Calculated results with some random noise added

θ-Al2O3 (C2/m), complex of F occupying one O site and substitutional Hf on the Al site at nearest-neighbour separation / approximate HSE06 / -1/-2 thermodynamic level (from VBM): 6.42 eV
Hf0.5Zr0.5O2 in hafnia's polar orthorhombic form, with Hf and Zr in alternate (001) planes, interstitial H / approximate HSE06 / (+1/-1) level measured from the valence band maximum: 4.09 eV
rutile TiO2, vacant Ti site as a nearest neighbour of H at an interstitial site / approximate HSE06 (remark: sensitive to the host's soft mode; the host may rearrange around v_Ti–H_i(+1)) / transition level for +1/-3 relative to the VBM: 1.3 eV
ferroelectric orthorhombic HfO2, Si_Hf substitutional defect and the Si-on-Hf substitution side by side / approximate HSE06 / thermodynamic 0/-2 level above the valence band: 4.57 eV